Estimated by a model fitted to DFT

crystal, space group, system, theory, binding energy with pair and constituents neutral [eV]
monoclinic HfO2, P21/c, B_Hf substitution paired with a Re atom occupying a Hf site, ML-estimated HSE06, 3.31